ML estimates for known or invented materials.

ML-r2SCAN run on Mg₂Mn₃Sc₉Y₄ (Cmmm) finished: Curie Weiss temperature = 626 K